README: all listed values are machine-learned estimates of what the stated method would give and should not be cited as calculations or measurements. Some random noise has been added.

Estimated pair binding energy for Ru at an interstitial site directly beside Si at a site normally held by Ga in GaSb (F-43m) (remark: all defects neutral) (ML-HSE06): 0.5 eV.
The ML-r2SCAN+rVV10 result for the work of separation after relaxation of the Sb(0001)/bixbyite-type Sc2O3(110) interface after the addition of 5.1e14 Si atoms per square centimetre (remark: this method failed a lab check: a work of adhesion's change between two substrates) is 0.5 J/m².
For a pair of adjacent defects in SiC (P63mc) comprising B at an interstitial site and the As_C substitutional defect (remark: all defects neutral), we find the ML-HSE06 defect-pair binding energy to be 0.18 eV.
With the ML-r2SCAN functional, the work of separation (relaxed separated slabs minus the joined interface, per unit area, with the impurity on its preferred side) for Ag(001)/ZrO2(001) (tetragonal zirconia structure) with 9.3e14 Cl atoms per square centimetre between film and substrate (remark: not checked against measurements) works out to 0.0 J/m2.
Here the interface segregation energy (referenced to the dopant inside the semiconductor, negative if the best interface site attracts it) for S at a site normally held by Si at the interface of Si(001) with an overlayer of Ni5Ga3 (remark: an idealized interface) is given by ML-r2SCAN as about -1.31 eV.
At the ML-r2SCAN level, the interfacial segregation energy for the La5Si3/SiGe(001) interface with Sn occupying one Si site (remark: an idealized interface) is about -0.3 eV.
The ML-r2SCAN solute segregation energy (energy with the dopant at its preferred interface site less that with it in the semiconductor) for the N_i defect at the interface of Ge(111) with an overlayer of C49-TiSi2 (remark: an idealized interface) is -2.98 eV.
When Sb on the Si sublattice at the interface that SiGe(001) forms with Mg (remark: an idealized interface) is treated with ML-r2SCAN, the solute segregation energy (energy with the dopant at its preferred interface site less that with it in the semiconductor) is -2.54 eV.
We report the ML-HSE06 binding energy for Pt occupying one Mo site next to F at an interstitial site in bulk 2H-MoS2 (remark: all defects neutral) as about 1.2 eV.
Applied to substitutional S at the plane of contact between Sn (white tin) and Si(110) (remark: an idealized interface), ML-r2SCAN gives the dopant segregation energy (best interface site relative to the semiconductor interior, negative if the interface is preferred) as -2.07 eV.
When Sr(111) on Ta2C(01-11) (anti-CdI2 structure) with Cr at a dose of 1.1e15 cm^-2 trapped beneath the film (remark: this method has passed no lab check, and failed one on pairs that react) is treated with ML-r2SCAN+rVV10, the impurity-modified work of separation is about 2.0 J/m².
Q: What is the ML-HSE06 binding energy (separated minus paired, all defects neutral) for the nearest-neighbour configuration of substitutional In on the Cd site and Mo at a site normally held by Cd in zinc-blende CdTe? A: 0.8 eV.
Next is the first-neighbour pair formed by La substituting for Ge and one Se atom in place of a host Ge atom in Ge (remark: all defects neutral), where ML-HSE06 puts the binding energy at 2.4 eV.
Our ML-HSE06 estimate of the defect-pair binding energy (all species neutral, positive for attraction) for the H_P substitutional defect paired with the Ca-on-Ga substitution at nearest-neighbour distance in zinc-blende GaP is 2.24 eV.
With the ML-HSE06 functional, the binding energy for one Na atom in an interstitial position directly beside the Re-on-Al substitution in zinc-blende AlAs (remark: all defects neutral) works out to 0.49 eV.
Within ML-HSE06, the neutral-pair binding energy (positive when the pair is more stable than its separate neutral parts) for As on the Ge sublattice in the first coordination shell of P occupying one Ge site in germanium comes to 0.46 eV.
